Surrogate-model predictions

A Se–Y defect pair ($\mathrm{Se_{O}}$–$\mathrm{Y_{Ge}}$) in alpha-quartz GeO$_2$ was studied in surrogate HSE06 (remark: shallow levels aren't counted), where its (0/−) charge transition level above the VBM equals 3.02 eV. Within ML-HSE06, Zr on Cd's site next to interstitial Be in zinc-blende CdTe (F-43m) (remark: shallow levels aren't counted) is found to have a (2+/+) charge transition level above the VBM of 1.48 eV.